β-SrNH, C$_\text{N}$ center, in the growth that favours it most; ML-r2SCAN with HSE06 band edges (remark: further charges may be stable); defect formation energy E^f for a mid-gap Fermi level: 2.6 eV
NaSrPt (space group P-3m1); ML-r2SCAN, quasi-harmonic to first order; α$_{V}$/3 at 300 K (r2SCAN): 22 10⁻⁶/K
non-crystalline Si-Al-Y-O-N (cation ratio Si:Al:Y = 60:31:9, N/(N+O) = 0.24); ML-r2SCAN (remark: a learned potential made the glass); ΔE$_{form}$: -2.5 eV atom⁻¹
Sr$_{2}$PdF$_{6}$ (space group Cmce); ML-r2SCAN (remark: without LO-TO splitting); highest-frequency Γ mode without LO–TO splitting: 518 cm^-1
ScSe on top of AlGaN$_{2}$(000-1); ML-r2SCAN; specific interface energy γ$_{i}$: -0.3 J/m²
Sr2AgNpO6 (space group Pnma); ML-r2SCAN; formation energy: -2.6 eV atom⁻¹
Hg$_{0.375}$Mg$_{0.625}$S/Al$_{0.375}$Ga$_{0.625}$As$_{0.375}$Sb$_{0.625}$ heterostructure, pseudomorphic on InAs(001); ML-HSE06 + SOC (remark: this method failed a lab check); conduction band offset E$_{c}$(Al$_{0.375}$Ga$_{0.625}$As$_{0.375}$Sb$_{0.625}$) − E$_{c}$(Hg$_{0.375}$Mg$_{0.625}$S): 0.5 eV
AlAs$_{0.3125}$Sb$_{0.6875}$/Hg$_{0.3125}$Mg$_{0.6875}$S$_{0.5}$Te$_{0.5}$ heterostructure, pseudomorphic on InAs(001); ML-HSE06 + SOC (remark: this method failed a lab check); valence band offset E$_{v}$(AlAs$_{0.3125}$Sb$_{0.6875}$) − E$_{v}$(Hg$_{0.3125}$Mg$_{0.6875}$S$_{0.5}$Te$_{0.5}$): 0.9 eV